- Mg2N4TiZr (P63/mcm, #193): ML-r2SCAN predicted band-gap energy 0.7 eV
- Zn-Si-Sc-Mg-O glass (cation ratio Zn:Si:Sc:Mg = 50:35:8:7): an ML model of a learned potential mass density 3.4 g/cm3
- beryllium selenide (F-43m, #216), nitrogen at the selenium position (N_Se): ML-r²SCAN with HSE06 band edges (remark: further charges may be stable) acceptor ionization energy (0/-) 0.2 eV
- Cu2TiZn3 (P63/mmc, #194): ML-r2SCAN K0 129 GPa
- ordered Mg0.25Zn0.75S (Pmn21, #31), (010) face: ML-r2SCAN surface energy σ 0.5 J/m²
- MgN2Zn2 (Amm2, #38): ML-r2SCAN K0 134 GPa
- HoMgS2ScTe2 (C2, #5), vacancy on the scandium sublattice (V_Sc), growth conditions giving the lowest defect formation energy: ML-r²SCAN+rVV10 with HSE06 band edges (remark: further charges may be stable) defect formation energy with EF halfway between the VBM and CBM 1.9 eV
- CuZn(110) in contact with Sn-ended calcium stannate (010): ML-r²SCAN+rVV10 with HSE06 band edges electron barrier height 1.3 eV